# ML estimates for materials that may not exist

ML-r²SCAN+rVV10 predicts that orthorhombic YCrO3(110) covered by cubic ZrO2(111) (remark: this method failed a lab check) has an interface separation energy of 2.20 J/m2.
ML-r²SCAN+rVV10 gives R-3m LiPb(10-11) on Fm-3m HfN(100) (remark: this method failed a lab check) an interface separation energy of 1.34 J/m2.